Rough figures, taken from calculations and perturbed at random

Formula  System  Theory  Pairing energy (neutral defects, > 0 is attractive) [eV]
bixbyite indium oxide  N-Al pair (NO–AlIn)  approximate HSE  -0.46
theta-alumina  Mg-Hf pair (MgAl–HfAl)  approximate HSE  5.56